Machine-learning estimates, not calculations

Pm-3m ErMg(100) on I-4 Zr3Te(100) was studied in ML-estimated r2SCAN+rVV10, where its interfacial work of separation equals 2.34 J/m^2.